All values below are estimates from a machine-learned model of what the named method would give, not calculations or measurements. Some random noise has been added.

Method: ML-r2SCAN; property: interface segregation energy (lowest-energy interface site minus semiconductor bulk site); structure: a single Cr interstitial at the boundary between Ge(111) and a film of ZrSi2 (remark: an idealized interface); value: -3.1 eV.
According to ML-r2SCAN, the solute segregation energy (energy with the dopant at its preferred interface site less that with it in the semiconductor) for an interstitial F atom at the plane of contact between V3Ge (relaxed from COD 1538974) and Si(001) (remark: an idealized interface) equals -1.4 eV.
Result for an interface between amorphous La0.9Ga0.1O1.5 and SiGe(001) containing Ga at a site normally held by Si (remark: an idealized interface; a learned potential made the glass), ML-r2SCAN level, solute segregation energy (energy with the dopant at its preferred interface site less that with it in the semiconductor): about 0.5 eV.
As for Bi substituting for Si at the Si(111) face beneath a layer of Pd (remark: an idealized interface), the interface segregation energy with ML-r2SCAN comes out at -1.7 eV.
[ML-r2SCAN] The dopant segregation energy for an interstitial F atom at the Si(111) face beneath a layer of Ni2B (remark: an idealized interface) is -1.1 eV.
